Surrogate-model predictions

Q: What does ML-HSE06 give for Al on Hf's site next to Fe on Hf's site in monoclinic HfO2 in P21/c (remark: shallow levels aren't counted)?
A: The position of the 0/-1 level above the VBM is 1.14 eV.